Surrogate-model predictions

Compound  Space group  System  Functional  Remark  Result
monoclinic HfO2  P21/c  S_O substitutional defect in the first coordination shell of an interstitial Co atom  ML-HSE06  -  charge-neutral pair binding energy 0.44 eV
SiC  P63mc  vacancy-assisted Ba on C sites (with V_C) in the -2 charge state, 4H  surrogate r2SCAN  -  migration barrier 4.45 eV
Al2O3  C2/m  mobile interstitial Re carrying total charge +2, θ-phase  ML-HSE06  -  activation energy for migration 1.16 eV
α-quartz SiO2  -  one Sr atom in place of a host Si atom next to the S-on-O substitution  estimated HSE06  -  binding energy (positive if they attract) (Fermi level at mid-gap) 1.52 eV
GaN  P63mc  F migration by the interstitial mechanism, wurtzite, charge +1  ML-predicted r2SCAN  -  migration barrier 1.69 eV
monoclinic Ga2O3  -  complex of Ca in place of one Ga atom and Y at a Ga site  ML-predicted HSE06  -  binding energy (positive if they attract) (Fermi level at the conduction band's bottom) 0.01 eV
m-ZrO2  -  Hf replacing a Zr atom beside C on the Zr site  ML-predicted HSE06  shallow levels aren't counted  ε(+1/0) − E_V 0.79 eV
quartz-type GeO2  -  N-on-O substitution next to C on the O sublattice  surrogate HSE06  -  neutral-state association energy 2.08 eV
bixbyite In2O3  -  C_O-Cl_O pair  surrogate HSE06  -  defect-pair binding energy for C_O(+4) + Cl_O(+1) → C_O–Cl_O(+5) -1.08 eV
bulk 2H-MoS2  -  N_i interstitial beside an extra, interstitial Li atom  ML-estimated HSE06  -  binding energy (positive if they attract) (Li_i(+1) + N_i(-1) → Li_i–N_i(0)) 1.07 eV
β-Si3N4  -  nearest-neighbour pair of one Ca atom in place of a host Si atom and a single P atom replacing Si  ML-predicted HSE06  -  binding energy with pair and constituents neutral 4.8 eV
GaP  F-43m  interstitial Sb atoms in the -1 charge state, zinc-blende  ML-predicted r2SCAN  -  migration energy 0.86 eV